# Predictions of a model fitted to DFT for real and hypothetical materials

Crystal & Symmetry & Method & Result \\
\hline
ErNbSe2O2 & P-1 & ML-HSE06 & n_max − n_min 0.51 \\
Ba5Ta6In9Pt16 & R-3m & ML-r2SCAN & square root of the mean-square Fermi velocity 2.2 ×10⁵ m/s \\